Estimates, from a fitted model

ML-estimated melting temperature [kelvin]:
Na$_8$MnO$_6$ | 1224
Na$_8$SnO$_6$ (R$\bar{3}$, no. 148) | 1353
Li$_3$AlSbP | 1314
Hf$_2$O$_3$ | 2454
O$_2$Se$_9$ | 464
HoNiCl$_3$O$_6$ | 834
Rb$_3$Er$_2$I$_9$ | 944
TaMnIrO$_6$ | 1704